Surrogate-model predictions for possibly hypothetical materials (not first-principles results).

We ran ML-r2SCAN with HSE06 band edges on a substitutional arsenic impurity at the tellurium site in La2TeO6 (lanthanum orthotellurate) (P212121, no. 19) (defect formation energy minimized over growth conditions) (remark: further charges may be stable) and found that its formation energy with Fermi level in mid gap is 0.80 eV.

We ran ML-DFT-r2SCAN on Cd1 Mg14 Pb1 (P-3m1, no. 164) and found that its shear modulus is 18.5 GPa.

We ran ML-DFT-r2SCAN on the (111) face of Ag3VO4 (silver orthovanadate) (P21212, no. 18) (from the bulk band edges) and found that its ionization energy is 5.75 eV.

When Cl1 Pb1 Sb1 Se2 (P21/m, no. 11) is calculated with ML-HSE06+D3, the electronic permittivity is 10.0.

We ran ML-r2SCAN+D3 on a-Se0.5Ge0.32Te0.18 (remark: a learned potential made the glass) and found that its formation energy is -0.11 eV/atom.

When the (111) face of In1 Rh1 (Pm-3m, no. 221) is calculated with ML-DFT-r2SCAN, the work function is 4.50 eV.

We ran ML-DFT-r2SCAN on Mn2 Re1 (P63/mmc, no. 194) and found that its estimated band gap is 0.00 eV.

We ran ML-DFT-r2SCAN on the (001) face of Al2 F2 O5 Sr3 (I4/mmm, no. 139) and found that its ionization energy is 3.64 eV.

When amorphous In27Se73 is calculated with ML-r2SCAN+rVV10 (remark: a learned potential made the glass), the Young's modulus is 25.1 GPa.

When Mn3 O12 P3 Pb1 (Imma, no. 74) is calculated with ML-r2SCAN+U, the electron effective mass is 1.75 electron masses.

We ran ML-DFT-r2SCAN on ZrW2 on an AlAs(110) substrate and found that its interface energy is 0.74 J/m².

We ran ML-DFT-r2SCAN on BaPtGa3 (I4mm) and found that its formation energy is -0.69 eV per atom.